Surrogate-model predictions

ML-predicted r²SCAN+rVV10 gives the praseodymium oxytelluride (101)/gallium arsenide (111)B interface a work of separation W_sep of 1.02 J m⁻². ML-predicted r²SCAN+rVV10 gives C2/c Li3TaO4(001) on Ibam SiSe2(010) a work of separation W_sep of 0.31 J m⁻². ML-predicted r²SCAN+rVV10 gives the silicon(111)/La3TaO7(110) interface a work of separation W_sep of 1.77 J m⁻². ML-predicted r²SCAN+rVV10 gives the dimolybdenum boride (211)/HfIr3(100) interface a work of separation W_sep of 5.7 J m⁻².